README: all listed values are machine-learned estimates of what the stated method would give and should not be cited as calculations or measurements. Some random noise has been added.

The surrogate DFT (r2SCAN) functional places the interfacial work of separation (both surfaces relaxed, impurity retained by the one that binds it more strongly) for the Ta(110)-on-MoSi2(001) interface carrying a sheet density of 1.2e15 O atoms per cm² (remark: not checked against measurements) at 1.4 J m⁻².
Surrogate DFT (r2SCAN) puts the segregation energy (final minus initial energy as the dopant leaves the semiconductor interior for the best interface site) for Zr3Au on Si(110) with Mg at a site normally held by Si at the interface (remark: an idealized interface) at -3.23 eV.
Here the complex binding energy (positive means attraction) for neutral pair from neutral constituents for the V_Ge–As_Ge center in zincblende SiGe (F-43m, compositionally ordered alloy) is given by surrogate hybrid DFT (HSE06) as 1.5 eV.
For Vac(O)-Na(Hf) in m-hafnium(IV) oxide, the surrogate hybrid DFT (HSE06) association energy (positive if bound) for neutral defects is 7.7 eV.
At the surrogate hybrid DFT (HSE06) level, the E$_{bind}$ (neutral defects, > 0 is attractive) for Be on C's site next to interstitial Cr in C (Fd-3m) is 6.8 eV.
Surrogate r2SCAN+rVV10 predicts the film-substrate work of separation (including relaxation, with the impurity remaining on the surface where it is more stable) for an overlayer of Sb(0001) on Si-ended CoSi(111) with N at a coverage of 1.89 ML at the buried interface (remark: this method has passed no lab check, and failed one on pairs that react) to be 0.39 J m⁻².
Next is Cd on C's site next to interstitial Pd in C (Fd-3m), where surrogate hybrid DFT (HSE06) puts the binding energy (neutral defects, positive = bound) at 3.8 eV.
The surrogate hybrid DFT (HSE06) number for the E<sub>bind</sub> (neutral pair from neutral constituents, positive means attraction) of the boron-oxygen pair (B<sub>i</sub>–O<sub>i</sub>) in ceria (CeO<sub>2</sub>) (Fm-3m, no. 225) is 3.9 eV.
For the Au(111)/MgWO4(010) boundary decorated with 10.2 F atoms per square nanometre (remark: not checked against measurements), the surrogate DFT (r2SCAN) interfacial work of separation is about 0.7 J m⁻².
In surrogate DFT (r2SCAN), the interface segregation energy (referenced to the dopant inside the semiconductor, negative if the best interface site attracts it) associated with one Pd atom in an interstitial position at the interface of Si(110) with an overlayer of Mo3Ge (remark: an idealized interface) is -1.8 eV.
[surrogate hybrid DFT (HSE06)] The E_b for neutral pair from neutral constituents (isolated defects minus complex) for the Au interstitial paired with the O vacancy in InGaZnO4 (indium gallium zinc oxide) (P2/m, monoclinic, compositionally ordered alloy) is about 3.7 eV.
Checked the surrogate DFT (r2SCAN) segregation energy per dopant atom for a single Nb interstitial at the boundary between Si(111) and a film of Hf5Ge3 (remark: an idealized interface) and got -2.87 eV.
The predicted segregation energy (dopant energy at the best interface site minus that inside the semiconductor) for the Ru/Si(111) heterointerface hosting Sb substituting for Si (remark: an idealized interface), using surrogate DFT (r2SCAN), is about -1.2 eV.
System: the C interstitial next to substitutional Mn in diamond-cubic Ge (Fd-3m); functional: surrogate hybrid DFT (HSE06); complex binding energy (neutral pair from neutral constituents, positive if bound): 2.8 eV.
Evaluating the work of separation for the Ba(110)/TaN-ended Ta2N(10-11) interface after the addition of 7.1 atoms/nm² of B (remark: this method has passed no lab check, and failed one on pairs that react) with surrogate r2SCAN+rVV10 gives 1.9 J m⁻².
When the bismuth–silicon complex (Bi_{N}–Si_{N}) in BN (F4̄3m) is treated with surrogate hybrid DFT (HSE06), the binding energy (positive if they attract) (between neutral defects) is 1.6 eV.
